# Surrogate-model predictions for possibly hypothetical materials (not first-principles results)

Crystal  Theory  Remark  Estimated band gap including tail states [eV]
Al0.6Mg0.28Ge0.12O1.42 glass  ML-r2SCAN meta-GGA  a learned potential made the glass  3.7
Si0.41Ti0.37Ga0.22OxNy glass (N/(N+O) = 0.35)  ML-HSE06 hybrid DFT  a learned potential made the glass  3.0